Machine-learning estimates, not calculations

| Crystal | Symmetry | System | Theory | Remark | Result |
|---|---|---|---|---|---|
| zinc-blende BN | - | 1NN complex of P on the N sublattice with P at a site normally held by N | surrogate HSE06 | shallow levels aren't counted | transition level for +2/+1 relative to the VBM 0.88 eV |
| rutile TiO2 | - | Ga-on-Ti substitution adjacent to Ag substituting for Ti | ML-estimated HSE06 | shallow levels aren't counted | -2/-4 level relative to the VBM 1.26 eV |
| alpha-quartz SiO2 | P3221 | complex of substitutional scandium on the silicon sublattice and an oxygen atom at an interstitial site | ML-estimated HSE06 | shallow levels aren't counted | transition level above valence band (-1/-2) 5.08 eV |
| monoclinic HfO2 | P21/c | H_i interstitial beside a Be_i interstitial | estimated HSE06 | shallow levels aren't counted | thermodynamic +3/+1 level above the valence band 3.16 eV |
| zinc-blende GaAs | - | V_As defect immediately neighbouring the La-on-Ga substitution | surrogate HSE06 | shallow levels aren't counted | transition level above valence band (+1/-1) 0.77 eV |
| bixbyite In2O3 | Ia-3 | Be occupying one In site and a vacancy left by a missing In atom side by side | ML-HSE06 | shallow levels aren't counted | energy of the -1/-3 transition above the valence band top 2.51 eV |
| theta-Al2O3 | - | single P atom replacing Al as a nearest neighbour of one Be atom in place of a host Al atom | estimated HSE06 | shallow levels aren't counted | ε(+1/-1) referenced to the valence band edge 4.84 eV |
| wurtzite BeO | - | arsenic at an oxygen site beside a silver atom occupying a beryllium site | ML-estimated HSE06 | shallow levels aren't counted | ε(0/-1) − E_V 3.84 eV |
| monoclinic ZrO2 | P21/c | Na atom at an interstitial site beside a Cu interstitial | ML-HSE06 | shallow levels aren't counted | transition level above valence band (+4/+3) 0.42 eV |
| silicon | - | H interstitial beside a Cr interstitial | ML-predicted HSE06 | shallow levels aren't counted | +1/0 thermodynamic level (from VBM) 0.24 eV |
| wurtzite GaN | - | nearest-neighbor pair of a Ta atom occupying a Ga site and Sn on the Ga site | surrogate HSE06 | shallow levels aren't counted | energy of the +2/+1 transition above the valence band top 2.46 eV |
| diamond | - | Be atom occupying a C site next to a F interstitial | estimated HSE06 | shallow levels aren't counted | -1/-2 charge-state transition energy above the VBM 3.34 eV |
| cuprite Cu2O | - | one N atom in place of a host O atom directly beside Si on the O sublattice | surrogate HSE06 | shallow levels aren't counted | 0/-1 thermodynamic level (from VBM) 0.98 eV |
| 4H-SiC | - | single Cl atom replacing C directly beside Au occupying one Si site | surrogate HSE06 | shallow levels aren't counted | +1/0 ionization level above the VBM 1.73 eV |
| cassiterite (SnO2) | - | Ba on Sn's site next to N on O's site | surrogate HSE06 | shallow levels aren't counted | transition level above valence band (+1/0) 1.8 eV |
| β-Ga2O3 | - | Mo on Ga's site next to interstitial C | surrogate HSE06 | shallow levels aren't counted | transition level above valence band (+2/+1) 2.33 eV |